Approximate values from a learned model for possibly hypothetical materials (not first-principles results):

ML-HSE06 run on BaCuSn2Se6 (space group C2/c) finished: predicted E_gap = 0.2 eV